Predictions of a model fitted to DFT for real and hypothetical materials (not first-principles results).

Q: What does ML-HSE06+SOC give for the junction between In0.9375Ga0.0625As and In0.25Al0.375Ga0.375As on a (001) InSb substrate?
A: The predicted bandgap of In0.25Al0.375Ga0.375As is 0.154 eV.

Task: estimate the ML-DFT (r2SCAN) result for tetragonal La2TaGe3PIr3 in P-4m2.
Answer: density of states at the Fermi level 0.541 per eV per atom